Values estimated by a neural network for possibly hypothetical materials:

ML-r2SCAN gives the (116) facet of TaPd₇ [I4/mmm] a work function Φ of 4.9 eV. ML-r²SCAN+rVV10 gives MgGe₂ [I4₁22] an elastic shear modulus of 25 GPa. ML-r2SCAN predicts that the (106) facet of LiCu₂Zn₂Ga₇ [P4/mmm] has a work function Φ of 4.1 eV. ML-r2SCAN gives ScZr [Pm3̄m] a resistivity ρ at 300 K of 56 μΩ·cm. ML-r2SCAN predicts that Mg₃ZnAl [P4₂/m] has an estimated bandgap of 0.0 eV. ML-r2SCAN predicts that the (10-10) surface of TaWSi [P-62m] has a surface formation energy of 3.0 J m⁻². ML-r2SCAN gives ZnBeSe₂ [P3m1] (temperature: 300) an isotopically pure average lattice thermal conductivity at 300 K (r2SCAN, BTE) of 24 W/mK. ML-HSE06 predicts that the (010) facet of Ag₂AlBS₄ [Pmn2₁] (from the bulk band edges) has an IP of 6.2 eV. ML-r²SCAN+rVV10 predicts that hexagonal BN(0001)/LaSF(001) (remark: this method failed a lab check) has an interface separation energy of 0.3 J m⁻². ML-r²SCAN with HSE06's shift predicts that Te–Se glass (26 at.% Te and 74 at.% Se) (remark: a learned potential made the glass; this method failed a lab check) has an estimated optical band gap (Tauc) of 1.0 eV. ML-r²SCAN with hybrid band edges predicts that LuO₀.₉₁N₀.₃₉ deposited on 4H-SiC (remark: a learned potential made the glass; this method failed a lab check) has a conduction band offset (Lu₁O₀.₉₁N₀.₃₉ relative to 4H-SiC) of -0.4 eV. ML-r2SCAN predicts that YbHgF₄ [Cmm2] has an elastic shear modulus of 27 GPa.